Estimates for ideal, clean interfaces

According to estimated r2SCAN+rVV10, Au$_2$O$_3$ (010) [Fdd2] grown on ScAlN$_2$ (100) [Pmc2$_1$] [wurtzite (11-20)] has a work of separation W$_{sep}$ of 3.01 J/m2.

According to estimated r2SCAN+rVV10, TaMoN (001) [P4/nmm] grown on RbCl (100) [Fm$\bar{3}$m] (remark: this method failed a lab check: work of separation) has a work of separation W$_{sep}$ of 0.44 J/m2.

According to estimated r2SCAN+rVV10, TiAl (101) [P4/mmm] grown on Ti$_2$GaC (0001) [P6$_3$/mmc] has a work of separation W$_{sep}$ of 4.09 J/m2.

According to estimated r2SCAN+rVV10, RbI (110) [Fm$\bar{3}$m] grown on CaCl$_2$ (110) [Pnnm] has a work of separation W$_{sep}$ of 0.3 J/m2.

According to estimated r2SCAN+rVV10, ScPd$_3$ (110) [Pm$\bar{3}$m] grown on NbSi$_2$ (10$\bar{1}$0) [P6$_2$22] has a work of separation W$_{sep}$ of 4.67 J/m2.

At the estimated r2SCAN+rVV10 level, Zr$_3$Te (100) [I$\bar{4}$] grown on CrB$_4$ (101) [Pnnm] shows a work of separation W$_{sep}$ of 3.4 J/m2.

According to estimated r2SCAN+rVV10, YbIn (110) [Pm$\bar{3}$m] grown on AlInAs$_2$ (100) [P$\bar{4}$m2] [zincblende (110)] (remark: this method failed a lab check: work of separation) has a work of separation W$_{sep}$ of 1.4 J/m2.

At the estimated r2SCAN+rVV10 level, Al (100) [Fm$\bar{3}$m] grown on BaMoO$_4$ (101) [I4$_1$/a] (remark: this method failed a lab check: work of separation) shows a work of separation W$_{sep}$ of 0.57 J/m2.

According to estimated r2SCAN+rVV10, TaN (11$\bar{2}$0) [P$\bar{6}$m2] grown on V$_3$Sb (110) [Pm$\bar{3}$n] has a work of separation W$_{sep}$ of 5.3 J/m2.

According to estimated r2SCAN+rVV10, Mo (110) [Im$\bar{3}$m] grown on AgGaS$_2$ (110) [I$\bar{4}$2d] (remark: this method failed a lab check: work of separation) has a work of separation W$_{sep}$ of 2.86 J/m2.

According to estimated r2SCAN+rVV10, P63/mmc Ru(0001) on Pm-3m TmTl(100) has a work of separation W$_{sep}$ of 3.79 J/m2.

According to estimated r2SCAN+rVV10, SrIn$_2$P$_2$ (10$\bar{1}$0) [P6$_3$/mmc] grown on ZnTe (110) [F$\bar{4}$3m] has a work of separation W$_{sep}$ of 0.61 J/m2.

At the estimated r2SCAN+rVV10 level, MgGeP$_2$ (001) [I$\bar{4}$2d] grown on Mg$_2$Sn (111) [Fm$\bar{3}$m] shows a work of separation W$_{sep}$ of 1.18 J/m2.

According to estimated r2SCAN+rVV10, ThO$_2$ (111) (fluorite type) with a Nb (110) overlayer (remark: this method failed a lab check: a work of adhesion's change between two substrates) has a work of separation W$_{sep}$ of 1.5 J/m2.

According to estimated r2SCAN+rVV10, MgF$_2$ (100) [P4$_2$/mnm] grown on LaAlO$_3$ (11$\bar{2}$0) [R$\bar{3}$c] has a work of separation W$_{sep}$ of 1.73 J/m2.

At the estimated r2SCAN+rVV10 level, TiIr$_3$ (100) [Pm$\bar{3}$m] grown on PtAs$_2$ (100) [Pa$\bar{3}$] (remark: this method failed a lab check: work of separation) shows a work of separation W$_{sep}$ of 3.51 J/m2.

At the estimated r2SCAN+rVV10 level, Mo$_2$B (101) [I4/mcm] grown on Ta$_2$GaC (0001) [P6$_3$/mmc] shows a work of separation W$_{sep}$ of 5.48 J/m2.

According to estimated r2SCAN+rVV10, Fd-3m YIr2(110) on P6/mmm TaB2(10-12) has a work of separation W$_{sep}$ of 4.27 J/m2.

At the estimated r2SCAN+rVV10 level, Mo-ended Mo$_2$B (001) (CuAl2 type) with a Rh (111) overlayer (remark: this method has passed no lab check, and failed one on pairs that react) shows a work of separation W$_{sep}$ of 5.76 J/m2.

According to estimated r2SCAN+rVV10, P4/mmm MnAl(201) on P-6m2 WC(11-20) has a work of separation W$_{sep}$ of 3.82 J/m2.

According to estimated r2SCAN+rVV10, P63/mmc PtSn(10-10) on Fm-3m LuS(100) has a work of separation W$_{sep}$ of 1.65 J/m2.

According to estimated r2SCAN+rVV10, Pt$_2$Si$_3$ (10$\bar{1}$0) [P6$_3$/mmc] grown on MgSe (100) [Fm$\bar{3}$m] (remark: this method failed a lab check: work of separation) has a work of separation W$_{sep}$ of 0.64 J/m2.

According to estimated r2SCAN+rVV10, RbI (100) [Fm$\bar{3}$m] grown on NaNO$_3$ (10$\bar{1}$4) [R$\bar{3}$c] has a work of separation W$_{sep}$ of 0.26 J/m2.

According to estimated r2SCAN+rVV10, PtSb (10$\bar{1}$0) [P6$_3$/mmc] grown on Cs$_2$S (100) [Pnma] (remark: this method failed a lab check: work of separation) has a work of separation W$_{sep}$ of 0.52 J/m2.